Approximate values: calculated results with some random noise added.

Modelling the Cl_{O}-Be_{Ga} complex in β-Ga2O3 with approximate HSE06, one finds that the pairing energy for neutral defects (positive = bound) is about 3.8 eV.
In the case of the Mg_{Al}-Hf_{Al} complex in wurtzite AlN, the pairing energy for neutral defects (positive = bound) from approximate HSE06 is about 4.82 eV.
Question: For the H_{i}-v_{S} complex in zinc blende ZnS (F-43m), what is the pairing energy for neutral defects (positive = bound) in approximate HSE06? Answer: 2.0 eV.
With exchange and correlation described by approximate HSE06, the pairing energy for neutral defects (positive = bound) for Al on Sn's site next to a vacancy of O in rutile SnO2 (P42/mnm) is about 2.49 eV.
For the Si_{C}-Be_{C} complex in diamond (C), the pairing energy for neutral defects (positive = bound) at the approximate HSE06 level of theory is 3.32 eV.
The pairing energy for neutral defects (positive = bound) obtained with approximate HSE06 for the Sn_{Ga}-Sn_{Ga} complex in wurtzite GaN (P63mc) is -0.11 eV.
Our approximate HSE06 estimate of the pairing energy for neutral defects (positive = bound) for the Zn_{i}-Ag_{Zn} complex in wurtzite ZnO (P63mc) is 3.24 eV.
This section concerns the Zn_{In}-Zn_{In} complex in zinc blende InP (F-43m) (remark: the host may rearrange around Zn_In–Zn_In(0)), whose pairing energy for neutral defects (positive = bound) in approximate HSE06 is -0.23 eV.
For the pairing energy for neutral defects (positive = bound) of the v_{O}-F_{O} complex in tetragonal SrTiO3 (I4/mcm) (remark: sensitive to the host's soft mode; the perfect host can distort, which the reference lacks), approximate HSE06 yields about -0.7 eV.
Applied to the O_{As}-Ga_{As} complex in cubic GaAs, approximate HSE06 gives the pairing energy for neutral defects (positive = bound) as 1.6 eV.
At the approximate HSE06 level, the pairing energy for neutral defects (positive = bound) for the Cl_{O}-Ca_{Al} complex in sapphire (Al2O3) is about 8.10 eV.
Our approximate HSE06 estimate of the pairing energy for neutral defects (positive = bound) for the P_{Si}-C_{N} complex in sinoite (Si2N2O) is 3.88 eV.
Within approximate HSE06, the pairing energy for neutral defects (positive = bound) for Si on Y's site next to a vacancy of O in cubic Y2O3 (Ia-3) comes to about 1.37 eV.
Modelling Cd on Ga's site next to Zn on Ga's site in wurtzite GaN (P63mc) with approximate HSE06, one finds that the pairing energy for neutral defects (positive = bound) is 0.35 eV.
[approximate HSE06] The pairing energy for neutral defects (positive = bound) for N on O's site next to Sn on Zn's site in wurtzite ZnO (P63mc) is about 2.2 eV.
The approximate HSE06 value of the pairing energy for neutral defects (positive = bound) for B on Si's site next to C on O's site in α-quartz SiO2 (P3221) is about 4.17 eV.
Using approximate HSE06, we find that the pairing energy for neutral defects (positive = bound) for interstitial O next to interstitial O in 4H-SiC (P63mc) is about 1.45 eV.
